| formula | symmetry | case | method | remark | result |
|---|---|---|---|---|---|
| tetragonal Mo2B(001)/cubic RuSi(110) junction | - | - | ML-r2SCAN+rVV10 | this method failed a lab check | work per unit area to separate the interface into two free surfaces 5.09 J/m^2 |
| fcc Cu(111)/hexagonal Mg(10-10) junction, coincidence cell 3 | - | - | ML-r2SCAN+rVV10 | this method failed a lab check | work per unit area to separate the interface into two free surfaces 2.34 J/m^2 |
| Sb3CuB5 | P-62m, no. 189 | - | ML-DFT (r2SCAN) | - | shear modulus 40.5 GPa |
| MgCu2O3 | Cc, no. 9 | (Mg_Cu + Cu_Mg) defect complex, charge: 0 | ML-DFT (r2SCAN) | - | formation energy of a close antisite pair 0.27 eV |
| Mn2VS4 | P1, no. 1 | - | ML-r2SCAN+rVV10 | - | shear modulus 30.6 GPa |
| non-crystalline Ta2O5–WO3–SiO2 (86.9 mol% Ta2O5, 7.5 mol% WO3, 5.6 mol% SiO2) | - | - | ML-r2SCAN+rVV10 | a learned potential made the glass | formation energy per atom (E_form) -2.99 eV atom⁻¹ |
| non-crystalline As54Sb28Se4S14 (at.%) | - | - | ML-r2SCAN+rVV10 | a learned potential made the glass | ρ 5.03 g/cm³ |
| ordered Ga0.25Al1.75O3 | R-3, no. 148 | - | ML-hybrid DFT (HSE06) | - | predicted band gap 7.66 eV |